Neural-network predictions for materials that may not exist (not simulated directly).

crystal	method	remark	estimated Tauc gap energy ET [eV]
glassy Ta-Al-Ti-O (cation ratio Ta:Al:Ti = 46:34:20)	ML-r²SCAN with HSE06's shift	a learned potential made the glass; this method failed a lab check	4.4
glassy silicon-tellurium-sulfur (13 at.% Si, 42 at.% Te and 45 at.% S)	ML-r²SCAN with HSE06's shift	a learned potential made the glass; this method failed a lab check	0.8
glassy Ta-Si-Nb-O (cation ratio Ta:Si:Nb = 52:40:8)	ML-r²SCAN with HSE06's shift	a learned potential made the glass; this method failed a lab check	4.8
glassy Si-Zr-B-O (cation ratio Si:Zr:B = 58:21:21)	ML-r²SCAN with HSE06's shift	a learned potential made the glass; this method failed a lab check	6.0
amorphous Y36Sb21Te29Se14	ML-r²SCAN with HSE06's shift	a learned potential made the glass; this method failed a lab check	1.5
glassy Si-Nb-Ti-O (cation ratio Si:Nb:Ti = 47:29:24)	ML-r²SCAN with HSE06's shift	a learned potential made the glass; this method failed a lab check	4.5
glassy germanium-phosphorus-selenium (38 at.% Ge, 37 at.% P and 25 at.% Se)	ML-r²SCAN with HSE06's shift	a learned potential made the glass; this method failed a lab check	0.7
glassy germanium-tellurium-selenium (20 at.% Ge, 15 at.% Te and 65 at.% Se)	ML-r²SCAN with HSE06's shift	a learned potential made the glass; this method failed a lab check	1.4
amorphous Zn92Bi8 oxide	ML-r²SCAN with HSE06's shift	a learned potential made the glass; this method failed a lab check	2.3
glassy titanium-arsenic-antimony-phosphorus (53 at.% Ti, 9 at.% As, 27 at.% Sb and 11 at.% P)	ML-r²SCAN with HSE06's shift	a learned potential made the glass; this method failed a lab check	2.3
glassy antimony-selenium (18 at.% Sb and 82 at.% Se)	ML-r²SCAN with HSE06's shift	a learned potential made the glass; this method failed a lab check	1.2
glassy Hf-Ta-Y-O (cation ratio Hf:Ta:Y = 61:29:10)	ML-r²SCAN with HSE06's shift	a learned potential made the glass; this method failed a lab check	5.0